# Machine-learning estimates

[ML-r2SCAN meta-GGA] Mg2Zr3N5 (Cmmm): bulk resistivity × electron mean free path = 24 ×10⁻¹⁶ Ω m²
[ML-r²SCAN+rVV10] Zn3Fe2Ga4Se12 (P1): mass density = 5.1 g/cm^3
[ML-r2SCAN meta-GGA] AgAuLaPd (R3m, rhombohedral): luminous transmittance of a 10 nm thick film = 37 %
[ML-r2SCAN meta-GGA] B3AgAu2 (P-3m1): Q_LSP (−ε′/ε″) at 633 nm = 0.2
[ML-r2SCAN meta-GGA] Nb2Ru8V (P1, triclinic): single-crystal elastic constant C66 = 128 GPa
[ML-r2SCAN meta-GGA] AlInO6Te (P-31c, trigonal), temperature: 300 K: heat-capacity-weighted anharmonic phonon linewidth as a percentage of frequency = 0.9
[ML-r²SCAN with HSE06 band edges] AlF3 (Cmcm), interstitial H, in the growth that favours it most (remark: further charges may be stable): defect formation energy at the valence band maximum (q = +1) = -3.4 eV
[ML-r2SCAN meta-GGA] Ca3PdPt8 (R3m, rhombohedral): E_coh = 5.5 eV per atom
[ML-r²SCAN with spin–orbit coupling] I3NaSr (R-3, rhombohedral): r2SCAN band gap with spin-orbit coupling = 4.4 eV
[ML-r2SCAN meta-GGA] BaNiPd (C2/m): max. plasma freq. = 2.9 eV
[ML-r2SCAN meta-GGA] BaIrRhRu (Pmmm, orthorhombic) (remark: probably metallic, and in good metals electrons carry most of the heat): glass limit of κ_lat = 0.60 W/m·K
[ML-r²SCAN+rVV10] W(110) in contact with rock salt-type TaC(110) (remark: this method failed a lab check): θc = 69 deg
[ML-r2SCAN meta-GGA] Ag7Ge4La3Te2 (P3, trigonal): rms band velocity at the Fermi level = 4.1 ×10⁵ m/s
[ML-r2SCAN meta-GGA] K7Ta(SO4)6 (R-3): F_vib(200 K) = 68 meV/atom
[ML-r2SCAN meta-GGA] O6Pb2TaTm (R-3, rhombohedral): electron effective mass me* along the c direction = 0.4 m0
[ML-r2SCAN meta-GGA] Co15Rh (Pm-3m, cubic): μ0M = 1.92 T